Estimated by a model fitted to DFT

Crystal; Method; Remark; Interfacial work of separation [J/m²]
film of TiRu (100) (Pm3̄m) on GaSb (100) (F4̄3m); surrogate r²SCAN+rVV10; this method failed a lab check: work of separation; 3.8
film of LiPb (112̄0) (R3̄m) on Cu (111) (Fm3̄m); surrogate r²SCAN+rVV10; -; 1.8
film of Nb₂GaC (0001) (P6₃/mmc) on HgPo (110) (Fm3̄m); surrogate r²SCAN+rVV10; -; 3
film of Sc₂Se₃ (001) (Fddd) on CaF₂ (110) (Fm3̄m); surrogate r²SCAN+rVV10; -; 0.8
Fe(110) on SrO(110) (rock salt structure); surrogate r²SCAN+rVV10; this method failed a lab check: a work of adhesion's change between two substrates; 1.5
film of KI (100) (Fm3̄m) on ZnAl₂S₄ (100) (Fd3̄m); surrogate r²SCAN+rVV10; -; 0.3
I4/mmm In(101) on Cmcm SnSe(010); surrogate r²SCAN+rVV10; this method failed a lab check: work of separation; 0.6
Im-3m Fe(110) on Cmcm NbB(111); surrogate r²SCAN+rVV10; -; 4.7
film of Ta₃AlC₂ (0001) (P6₃/mmc) on BaO₂ (110) (I4/mmm); surrogate r²SCAN+rVV10; this method failed a lab check: work of separation; 2
film of WC (112̄0) (P6̄m2) on Ti₃InN (100) (Pm3̄m); surrogate r²SCAN+rVV10; -; 4.3
film of Rb₂PtCl₆ (100) (Fm3̄m) on HfO₂ (100) (Pca2₁); surrogate r²SCAN+rVV10; -; 0.3
film of TiSi₂ (010) (Fddd) on TiRu (100) (Pm3̄m); surrogate r²SCAN+rVV10; -; 4.5
film of KBr (110) (Fm3̄m) on ScPdSb (110) (F4̄3m); surrogate r²SCAN+rVV10; -; 0.9
film of Ba₂OTe (001) (P4/nmm) on Si (111) (Fd3̄m); surrogate r²SCAN+rVV10; -; 0.8
film of CsPbCl₃ (100) (Pm3̄m) on ZnGa₂Se₄ (100) (I4̄); surrogate r²SCAN+rVV10; -; 0.4
C2/m CoGe(001) on P4/mbm Mo3B2(100); surrogate r²SCAN+rVV10; -; 4.7